Within ML-r²SCAN+rVV10 with HSE06 band edges, fcc Au (100) on orthorhombic Al4CO4 (110) (remark: this method failed a lab check) is found to have an electron barrier of 2.99 eV.